Estimated by a model fitted to DFT

Q: What does ML-predicted HSE06 give for a nearest-neighbor Ge_Ga–Na_i pair in wurtzite gallium(III) nitride (remark: shallow levels aren't counted)?
A: The E_c − ε(2+/0) is 0.06 eV.